Crystal; Space group; Functional; abs(P(EF)) [%]
MnPdIrO6; P-31c; ML-r2SCAN+U; 99
Ir2Ti; P6_3/mmc; ML-r²SCAN; 3
Ta4Co2Se13; C2/m; ML-r2SCAN+rVV10; 3
Ni2InO4; P2/m; ML-r²SCAN; 86